Surrogate-model predictions

compound, functional, interface separation energy [J m-2]
Ag2F(01-11) (P-3m1)/CuAl(001) (C2/m) junction, ML-r2SCAN+rVV10, 2.2
ThRh3(110) (Pm-3m)/ZrRu(110) (Pm-3m) junction, ML-r2SCAN+rVV10, 4.5
La2Zr2O7(110) (Fd-3m)/LaN(100) (Fm-3m) junction, ML-r2SCAN+rVV10, 1.2
P63/mmc La(0001) on Pmmn Cu3Sn(100), ML-r2SCAN+rVV10, 2.3